Sr₂Ga₃Si₄ in P2₁/m / ML-r²SCAN / bulk modulus B 61 GPa
MgZn₇O₈ in F4̄3m, (210) face / ML-r²SCAN / ionization energy 5.8 eV
SnO₂-SrO-SiO₂ glass (molar ratio 62:22:16) / ML-r²SCAN (remark: a learned potential made the glass) / predicted bandgap with tail states 3.0 eV
Sr2IAl7 in P-4m2, I and Al on each other's sites, charge: 0 / ML-r²SCAN / formation energy of a close antisite pair 1.7 eV
Hf₃O₃N₂ in Cmc2₁ / ML-r²SCAN / elastic shear modulus 80 GPa
Fm-3m RbI(110) on P-4m2 CdZnTe2(100) [zincblende (110)] / ML-r²SCAN+rVV10 with HSE06 band edges / valence band offset E_v(RbI) − E_v(CdZnTe₂) -1.8 eV
a-HfO₂ with a BeMn overlayer / ML-r²SCAN (remark: a learned potential made the glass) / unrelaxed W_sep 3.0 J m-2
Na₃Bi₂B₃Te₇S₅ in R3 / ML-G0W0 with spin-orbit coupling / predicted energy band gap 1.6 eV
Sr₂PbB₆O₁₂ in R3̄ / ML-r²SCAN / elastic shear modulus 24 GPa
Se₇₈S₁₇Ga₅ glass / ML-r²SCAN+D3 (remark: a learned potential made the glass) / formation energy 0.0 eV atom⁻¹
SnNi₂O₃(OH)₂ in P2/c / ML-r²SCAN / predicted energy band gap 1.4 eV
Ca4MgSi2N6 in Fddd, V on Mg's site / ML-r²SCAN with HSE06 band edges (remark: further charges may be stable) / (0/+) thermodynamic transition level above the valence band edge 1.8 eV
ErSb deposited on AlGaN₂(101̄0) / ML-r²SCAN with HSE06 band edges (remark: this method failed a lab check; 4f levels left out) / Schottky barrier to the conduction band 1.7 eV
La₃TaO₇(001) with a VH₂(111) overlayer, coincidence cell 2 / ML-r²SCAN+rVV10 (remark: this method failed a lab check) / work of separation W_sep 1.0 J m-2
Au3In on ZnSe(001) / ML-r²SCAN / interfacial energy σ 0.4 J m-2
UPt₆Pb in P4/mmm / ML-r²SCAN / ρ(300 K) 37 uOhm cm
ScZrCo₁₀ in Pmmm / ML-r²SCAN / heat of formation -0.1 eV atom⁻¹
Ta₀.₆₉Sr₀.₃₁O₀.₆₄N₀.₉₃ glass / ML-r²SCAN (remark: a learned potential made the glass) / static dielectric constant 19
Ta₄Al₂NiCN₂ in P2₁, (100) face / ML-RPBE / E_ad of H using RPBE -0.6 eV
magnesium carbonate (MgCO₃) in R3̄c, H interstitial / ML-HSE06 (remark: further charges may be stable) / acceptor ionization energy (-/0) 4.4 eV
HfO₂-SiO₂-CaO glass (molar ratio 58:22:20) / ML-r²SCAN+rVV10 (remark: a learned potential made the glass) / density 6.7 g/cc
S₄₄Sb₃₉Te₁₇ glass / ML-r²SCAN+rVV10 (remark: a learned potential made the glass) / modulus of elasticity in tension 20 GPa
Pt in Au at 550 K / ML-r²SCAN / grain boundary segregation free energy -0.1 eV
Os(0001) on TaN-ended Ta2N(10−11) (ε-Fe2N structure) / ML-r²SCAN+rVV10 (remark: this method failed a lab check) / work of separation W_sep 3.7 J m-2
bilayer CuGaP2Se6 / ML-r²SCAN+rVV10 (remark: this method failed a lab check) / ideal work of separation 0.28 J m-2
Sr₆Zn₂Ga₇Sb in Imm2 / ML-r²SCAN / bulk modulus B 42 GPa
CsNb₂PS₁₀ in Pc / ML-r²SCAN+rVV10 (remark: without LO-TO splitting) / highest phonon wavenumber at q = 0 (without LO–TO splitting) 610 1/cm
SrGa₂Si₂O₈ feldspar, P atom occupying a Si lattice site / ML-HSE06 (remark: further charges may be stable) / (0/+) thermodynamic transition level above the valence band edge 5.3 eV
CsIn7 in R-3m / ML-r²SCAN / elastic shear modulus 11 GPa
AgPSe₂ in C2/c, (010) face / ML-r²SCAN+rVV10 / ionization energy 5.3 eV
Na₆H₆Se₁₁ in I4̄2m / ML-r²SCAN and r²SCAN+rVV10 / static ε_r 9
junction between β-AlGaO₃ and β-Ga₂O₃ (substrate: β-Al₁.₂₅Ga₀.₇₅O₃(010)) / an ML model of a dielectric-dependent hybrid+SOC (remark: this method failed a lab check) / conduction band offset E_c(β-Ga₂O₃) − E_c(β-AlGaO₃) -1.2 eV